Formula  Space group  System  Functional  Remark  Result
MnIrI6  P-31m  -  ML-r2SCAN+U+rVV10  -  ωp 1.46 eV
melt-quenched amorphous ZnO–SnO2 (84 mol% ZnO, 16 mol% SnO2)  -  -  ML-r2SCAN+rVV10  a learned potential made the glass  formation energy relative to the pure elements -1.59 eV per atom
La20YSc3Ga24  Cmcm  -  ML-r2SCAN  -  G-modulus 31.4 GPa
monoclinic PtAu2Sn4(100) surface  No. 12  -  ML-r2SCAN+rVV10  -  E_surf 0.98 J/m^2
rhombohedral Sr2Hf7O16(11-23) surface  No. 148  -  an ML model of the study of adsorption in HSE06+D4 (starting from r2SCAN's structures)  -  E_ads(C) from HSE06+D4 4.69 eV
In0.3125Al0.5Ga0.1875N/Zn0.9375Mg0.0625O heterostructure grown on ZnO(0001)  -  -  ML-HSE06 with spin–orbit coupling  this method failed a lab check  band offset VBM(In0.3125Al0.5Ga0.1875N) − VBM(Mg0.0625Zn0.9375O) 0.00 eV
trigonal KCa3GeSe3  No. 156  -  ML-HSE06  -  predicted energy band gap 0.93 eV
monoclinic CaLa7Cu8Ge32  No. 10  -  ML-r2SCAN  -  ωp 2.75 eV
monoclinic LuTa3O9  No. 11  H interstitial (H_i)  an ML model of the study of a defect (r2SCAN, against HSE06's band edges, with one trapped carrier's self-interaction removed)  further charges may be stable  formation energy of the defect with the Fermi level at mid-gap, under growth conditions that favour it -0.23 eV
monoclinic La2Y4ZnCu3Mo2  No. 11  -  ML-r2SCAN+rVV10  -  compression modulus 64 GPa
lithium chloride (100) [Fm-3m] deposited on copper aluminum oxide (10-10) [P63/mmc]  -  -  ML-r2SCAN+rVV10  this method failed a lab check  work of separation 0.38 J/m^2
LuPd(111) [Pm-3m] on HgCdO2(100) [C2/m]  -  -  ML-r2SCAN+rVV10 with HSE06 band edges  this method failed a lab check  Ec − EF at the interface -0.12 eV
monoclinic InNbO4  No. 13  Li interstitial (Li_i)  ML-DD-RSH-CAM  further charges may be stable  ε(+/0) − Ev 5.13 eV
cubic Fr2TlScF6  No. 225  -  ML-r2SCAN  -  valence-band hole effective mass 1.32 m_0
Pt2Sn3 contact to 3C-SiC(110)  -  -  ML-r2SCAN  -  interface energy per unit area 1.88 J/m^2
MgZr in contact with amorphous hafnium oxide  -  -  ML-r2SCAN  a learned potential made the glass; this method failed a lab check  effective work function (EWF) 3.32 eV
tetragonal Cu2ZnGeO4  No. 121  Ru at the Zn position (RuZn), in the growth that favours it most  ML-r2SCAN+rVV10 with HSE06 band edges  further charges may be stable  defect formation energy E^f for a mid-gap Fermi level 1.96 eV
Sc2Te3  Fddd  Zr on Sc's site  ML-HSE06  further charges may be stable  ε(+/0) − Ev 0.56 eV
trigonal GdInTeO6  No. 149  paired In-on-Gd and Gd-on-In antisites, charge: 0  ML-r2SCAN  -  E_f (close antisite pair) 1.29 eV
melt-quenched amorphous Al0.72Si0.16Sc0.12O0.86N0.48  -  -  an ML model of a learned potential  -  density 3.07 g/cc
monoclinic K2PaU2Se6  No. 12  -  ML-r2SCAN+rVV10  -  formation energy per atom -1.63 eV per atom
orthorhombic Ti3MoN4  No. 65  -  ML-r2SCAN, quasi-harmonic to first order  -  r2SCAN-calculated average linear thermal expansivity at T = 300 K 7.5 ppm/K
melt-quenched amorphous Si0.78Ba0.17Al0.05O1.4N0.27  -  -  ML-r2SCAN with HSE06's shift  a learned potential made the glass; this method failed a lab check  predicted Eg (Tauc) 5.64 eV
Ta8Nb4Fe3Co3O36  Cmm2  -  ML-r2SCAN+U  -  effective mass of electrons 4.0 m_0